Estimated by a model fitted to DFT

| Crystal | Symmetry | System | Theory | Result |
|---|---|---|---|---|
| GaN | - | Ga-site W neighboring a Ga self-interstitial (W(Ga)–Ga(i)) | ML-estimated HSE06 hybrid DFT | pair binding energy (W(Ga)^1+ + Ga(i)^1+ → (W(Ga)-Ga(i))^2+, positive = bound) 1 eV |
| 4H-SiC | - | Si-site P neighboring an interstitial Ni atom (P(Si)–Ni(i)) | estimated HSE06 hybrid DFT | pair binding energy (P(Si)^1+ + Ni(i)^1- → (P(Si)-Ni(i))^0, positive = bound) 0.78 eV |
| HfZrO4 | Pc | F on O's site next to Si on Hf's site, an ordered alloy | surrogate HSE06 hybrid DFT | pair binding energy (F(O)^1+ + Si(Hf)^2- → (F(O)-Si(Hf))^1-, positive = bound) 0.69 eV |
| diamond (C) | - | monovacancy neighboring an interstitial vanadium atom | ML-estimated HSE06 hybrid DFT | pair binding energy (E_F at midgap, positive = bound) 7.56 eV |
| ferroelectric orthorhombic HfO2 | - | Hf-site Mo neighboring an interstitial C atom (Mo(Hf)–C(i)) | ML-HSE06 hybrid DFT | pair binding energy (Mo(Hf)^0 + C(i)^0 → (Mo(Hf)-C(i))^0, positive = bound) 1.15 eV |
| hexagonal La2O3 | P-3m1 | La-site Ga neighboring La-site Zr (Ga(La)–Zr(La)) | estimated HSE06 hybrid DFT | pair binding energy (Ga(La)^1+ + Zr(La)^1+ → (Ga(La)-Zr(La))^2+, positive = bound) 0.18 eV |
| ZnSe | - | Zn-site Al neighboring Zn-site Si (Al(Zn)–Si(Zn)) | estimated HSE06 hybrid DFT | pair binding energy (E_F at midgap, positive = bound) -0.62 eV |
| α-Al2O3 | R-3c | interstitial Li atom neighboring an O self-interstitial (Li(i)–O(i)) | ML-predicted HSE06 hybrid DFT | pair binding energy (Li(i)^1+ + O(i)^1+ → (Li(i)-O(i))^2+, positive = bound) -0.16 eV |